Properties predicted by machine learning for possibly hypothetical materials (not first-principles results):

compound	space group	system	theory	remark	trap level Et − Ev (+/0) [eV]
Mg4ZrN4	P-1, no. 2	V_Zr defect	ML-HSE	further charges may be stable	1.78
KPrO2	P2_1/c, no. 14	Pr_K defect	ML-r²SCAN with HSE06 band edges	further charges may be stable; 4f levels left out	4.37